Machine-learning estimates, not calculations

Formula, Symmetry, System, Method, Migration barrier [eV]
corundum aluminum oxide, "R-3c, #167", "S_i diffusion, neutral", estimated r2SCAN, 1.46
anatase titania, "I4_1/amd, #141", "diffusion of O-site Cl via O vacancies, +1 charge state", ML-estimated r2SCAN, 2.7
gallium(III) arsenide, -, "diffusion of As-site I via As vacancies, -1 charge state", surrogate HSE06, 3.1
β-silicon nitride, "P6_3/m, #176", "Sb_i diffusion, +1 charge state", surrogate HSE06, 0.1